Estimates, from a fitted model

# ML-estimated band-gap energy [eV]; ML-estimated thermal conductivity κ [W/m·K]; ML-estimated volume per atom [Å³]; ML-estimated Vickers hardness H_V [GPa]
ZnGeTe2 0.93, 2.70, 28.0, 1.33
zinc cadmium gallium sulfide Zn0.96Cd0.04Ga2S4 3.57, 4.24, 20.9, 3.84
CsPbI2.04Br0.96 1.97, 0.243, 43.4, 0.440
Lu2ZnS4 2.75, 3.17, 22.7, 3.89
barium samarium zirconium telluride Ba3Sm6Zr2Te16 0.56, 0.56, 33.3, 2.18
AlAs0.41Sb0.59 1.65, 21.4, 26.2, 4.67
Be0.01Ga0.99Te0.01As0.99 1.40, 19.4, 22.7, 6.6
titanium platinum sulfide Ti2PtS6 0.64, 11.0, 18.65, 2.10
Bi2Te0.03S2.97 1.19, 0.77, 25.2, 1.28
barium bismuth sulfide Ba2Bi2S5 1.31, 0.74, 28.4, 1.27
ZnGa4Sb4Te 0.91, 6.9, 28.2, 3.91
calcium lithium zirconium fluoride CaLiZr2F11 8.66, 1.72, 13.37, 3.68
hafnium ruthenium sulfide Hf0.04Ru0.96S1.96 1.41, 15.4, 14.74, 17.5
magnesium thallium sulfide MgTl2S4 1.68, 0.81, 24.5, 1.27
Li2S0.9O0.1 4.39, 7.4, 14.60, 2.33
Cu2Sn4O11 2.26, 16.8, 11.41, 10.6
CsB3P2O10 7.74, 3.09, 13.02, 5.9
Zn3AgAsS6 2.34, 0.94, 20.8, 2.72
KInS2O8 5.33, 2.58, 13.82, 2.53
barium aluminum sulfide BaAl2S4 5.01, 1.95, 25.1, 2.39
gadolinium cadmium gallium selenide GdCd2GaSe5 [Cmc21] 2.12, 0.88, 25.7, 2.30
Te0.83PbS0.17 0.30, 1.38, 32.0, 0.416
lithium gallium zirconium sulfide Li2Ga2ZrS6 2.65, 1.44, 20.5, 2.98
LiGdGeS4 3.12, 1.46, 21.6, 2.81
CsAg5(PSe4)2 1.82, 0.221, 25.9, 1.32
BaFeSbO 0.28, 3.02, 22.6, 3.30
CdS0.51Se0.49 2.01, 6.5, 26.5, 1.01
AgAlP2S6 2.83, 1.82, 20.5, 2.61
MgC4O6F6 8.73, 2.56, 12.72, 2.08
aluminum indium antimonide Al0.04In0.96Sb 0.29, 6.7, 33.9, 2.67
C3I6N3 3.04, 1.93, 30.0, 1.05
NaZnLiO2 3.88, 4.86, 11.21, 3.88